Estimated by a model fitted to DFT

Q: What does estimated DFT-HSE06 give for Zn on Ge's site next to Zn on Ge's site in diamond-cubic Ge in Fd-3m?
A: The Eb (positive means attraction) for Zn_Ge′′ + Zn_Ge′′ + 2 h⁺ -> (Zn_Ge-Zn_Ge)′′ is -0.26 eV.